None of the values below was calculated or measured; each is a machine-learned estimate of what the named method would yield. Some random noise has been added.

[ML-HSE06] The binding energy of the complex (neutral pair from neutral constituents, isolated defects minus complex) for Pd on Ge's site next to interstitial Ta in diamond-cubic Ge (Fd-3m) is 2.37 eV.
For an extra W atom between lattice sites held at a vacancy whose nearest neighbours include one Se in diamond-cubic Ge (Fd-3m), the trap binding energy (last interstitial only, all species neutral, positive if trapped) expected from ML-HSE06 is 2.4 eV.
Checked the ML-HSE06 pairing energy (neutral defects, positive means attraction) for the Bᵢ–Cd(Ge) center in zinc-blende Si₀.₅Ge₀.₅ (F-43m, an ordered alloy) and got 2.2 eV.
At the ML-HSE06 level, the binding energy (positive if they attract) (between neutral defects) for a Zn–vacancy defect pair (Zn_Ge–V_Ge) in zinc-blende SiGe (F-43m, chemically ordered alloy) is 1.1 eV.
The ML-HSE06 functional places the binding energy (positive if they attract) (between neutral defects) for Re_Ge–Pd_Ge in Ge (germanium) at about 0.5 eV.
At the ML-HSE06 level, the interstitial trapping energy for the defect in germanium made by adding a single Mn interstitial to a vacancy whose nearest neighbours include two In (remark: all defects neutral) is 2.2 eV.
